Approximate values: calculated results with some random noise added.

For the H<sub>i</sub>–H<sub>i</sub> complex in theta-Al<sub>2</sub>O<sub>3</sub> (C2/m), approximate HSE06 hybrid DFT gives the binding energy (neutral pair from neutral constituents, positive means attraction) as about 3.38 eV.
Note on the interface of SrZr<sub>x</sub>Ti<sub>1−x</sub>O<sub>3</sub> (x = 0.5) with BiInO<sub>3</sub> grown on SrZr<sub>0.5</sub>Ti<sub>0.5</sub>O<sub>3</sub>(001): valence band offset E<sub>v</sub>(SrZr<sub>0.5</sub>Ti<sub>0.5</sub>O<sub>3</sub>) − E<sub>v</sub>(BiInO<sub>3</sub>) with approximate dielectric-dependent hybrid + SOC is -1.2 eV.
Density functional theory with approximate HSE06 + SOC puts the conduction band offset E<sub>c</sub>(In<sub>0.5</sub>Ga<sub>0.5</sub>P) − E<sub>c</sub>(In<sub>0.125</sub>Al<sub>0.875</sub>As<sub>0.75</sub>P<sub>0.25</sub>) for the interface of In<sub>0.125</sub>Al<sub>0.875</sub>As<sub>0.75</sub>P<sub>0.25</sub> with In<sub>x</sub>Ga<sub>1−x</sub>P (x = 0.5) grown on GaAs(001) at 0.10 eV.
In the case of cubic Cu<sub>3</sub>TaSe<sub>4</sub>(110) on an orthorhombic LaGaO<sub>3</sub>(100) substrate, the conduction band offset E<sub>c</sub>(Cu<sub>3</sub>TaSe<sub>4</sub>) − E<sub>c</sub>(LaGaO<sub>3</sub>) from approximate r²SCAN+rVV10 with HSE06 band edges is -1.05 eV.
We consider the interface of Al<sub>x</sub>Ga<sub>1−x</sub>P (x = 0.625) with GaP<sub>1−x</sub>Sb<sub>x</sub> (x = 0.0625) grown on Al<sub>0.625</sub>Ga<sub>0.375</sub>P(110), for which the approximate HSE06 + SOC conduction band offset E<sub>c</sub>(GaP<sub>0.9375</sub>Sb<sub>0.0625</sub>) − E<sub>c</sub>(Al<sub>0.625</sub>Ga<sub>0.375</sub>P) is about 0.36 eV.
The Schottky barrier to the conduction band obtained with approximate r²SCAN+rVV10 with HSE06 band edges for TiO<sub>2</sub>(101) (P4<sub>2</sub>/mnm) contacted by hexagonal FeSn(10-10) (remark: this method failed a lab check: a barrier's change between two metals on one substrate) is about 1.05 eV.
For a PtS<sub>2</sub>/ZrSeS heterobilayer, we find the approximate r²SCAN+rVV10 with HSE06 band edges conduction band offset E<sub>c</sub>(PtS<sub>2</sub>) − E<sub>c</sub>(ZrSeS) to be 0.9 eV.
As for F as an interstitial at the interface of Si0.75Ge0.25 on Si(110) (1.19×10¹⁴ per cm²) (remark: the alloy is an ordered stand-in), the energy of segregation from the silicon interior to the interface with approximate HSE06 hybrid DFT comes out at about 0.0 eV.
At the approximate HSE06 hybrid DFT level, the segregation energy E<sub>seg</sub> from the In<sub>0.25</sub>Ga<sub>0.75</sub>N interior for Mn substituting for Ga or In at the In<sub>0.25</sub>Ga<sub>0.75</sub>N/GaN(0001) interface (2.85·10¹⁴ at./cm²) (remark: a nearly equal site gives another shift) is 0.02 eV.
